According to ML-DFT (r2SCAN), ScCr₄C₄ in No. 87 (remark: probably metallic, and in good metals electrons carry most of the heat) has a minimum lattice thermal conductivity of 2.07 W/(m K).

According to ML-DFT (r2SCAN), La2RhGa2 in Immm (remark: probably metallic, and in good metals electrons carry most of the heat) has a minimum lattice thermal conductivity of 0.464 W/(m K).

At the ML-DFT (r2SCAN) level, Pd₅AlSb in No. 123 (remark: probably metallic, and in good metals electrons carry most of the heat) shows a minimum lattice thermal conductivity of 0.85 W/(m K).

According to ML-DFT (r2SCAN), Na2VAsF12 in P-421m has a minimum lattice thermal conductivity of 0.644 W/(m K).

According to ML-DFT (r2SCAN), LaN₄Pt₈ in No. 100 (remark: probably metallic, and in good metals electrons carry most of the heat) has a minimum lattice thermal conductivity of 0.744 W/(m K).

According to ML-DFT (r2SCAN), Rh₂ZrCd in No. 139 (remark: probably metallic, and in good metals electrons carry most of the heat) has a minimum lattice thermal conductivity of 0.88 W/(m K).

According to ML-DFT (r2SCAN), Zr₆MnIn in No. 123 (remark: probably metallic, and in good metals electrons carry most of the heat) has a minimum lattice thermal conductivity of 0.709 W/(m K).

According to ML-DFT (r2SCAN), CsRhCdH₆ in No. 149 has a minimum lattice thermal conductivity of 0.601 W/(m K).

According to ML-r2SCAN+rVV10, SnGe₂As₂Se₆ in No. 1 has a minimum lattice thermal conductivity of 0.372 W/(m K).

According to ML-DFT (r2SCAN), CaMg₂GeSi in No. 107 (remark: probably metallic, and in good metals electrons carry most of the heat) has a minimum lattice thermal conductivity of 0.93 W/(m K).

According to ML-DFT (r2SCAN), MgTiZn₆Fe₂Pt₆ in No. 38 (remark: probably metallic, and in good metals electrons carry most of the heat) has a minimum lattice thermal conductivity of 0.814 W/(m K).

At the ML-DFT (r2SCAN) level, Ag₂Hg₂GeO₅ in No. 5 shows a minimum lattice thermal conductivity of 0.521 W/(m K).

At the ML-DFT (r2SCAN) level, Ti₅AsBi₂ in No. 140 (remark: probably metallic, and in good metals electrons carry most of the heat) shows a minimum lattice thermal conductivity of 0.827 W/(m K).

At the ML-DFT (r2SCAN) level, Mg6Zn8CrPt4Rh7 in Cmmm (remark: probably metallic, and in good metals electrons carry most of the heat) shows a minimum lattice thermal conductivity of 0.96 W/(m K).

According to ML-DFT (r2SCAN), Ti2Mn3In in P63/mmc (remark: probably metallic, and in good metals electrons carry most of the heat) has a minimum lattice thermal conductivity of 0.98 W/(m K).

According to ML-r2SCAN+rVV10, Ba₃LiLa₂Te₆ in No. 12 (remark: probably metallic, and in good metals electrons carry most of the heat) has a minimum lattice thermal conductivity of 0.367 W/(m K).

At the ML-DFT (r2SCAN) level, EuGa₂Si₂ in No. 164 (remark: probably metallic, and in good metals electrons carry most of the heat) shows a minimum lattice thermal conductivity of 0.730 W/(m K).

At the ML-DFT (r2SCAN) level, Y₉GaAg₂Sn₉ in No. 44 (remark: probably metallic, and in good metals electrons carry most of the heat) shows a minimum lattice thermal conductivity of 0.580 W/(m K).

At the ML-DFT (r2SCAN) level, ordered NbIn₀.₂₅Al₀.₇₅ in No. 146 (remark: probably metallic, and in good metals electrons carry most of the heat) shows a minimum lattice thermal conductivity of 1.00 W/(m K).

At the ML-DFT (r2SCAN) level, La₂Al₂In₃B₂W₂ in No. 157 (remark: probably metallic, and in good metals electrons carry most of the heat) shows a minimum lattice thermal conductivity of 0.722 W/(m K).

According to ML-r2SCAN+rVV10, Sr2NBr in R-3m has a minimum lattice thermal conductivity of 0.655 W/(m K).

According to ML-r2SCAN+U, BaNiF7 in P21/c has a minimum lattice thermal conductivity of 0.745 W/(m K).

At the ML-DFT (r2SCAN) level, hafnium tungstate in No. 15 shows a minimum lattice thermal conductivity of 0.97 W/(m K).

At the ML-DFT (r2SCAN) level, YHf2Mo12 in I4/mmm (remark: probably metallic, and in good metals electrons carry most of the heat) shows a minimum lattice thermal conductivity of 0.93 W/(m K).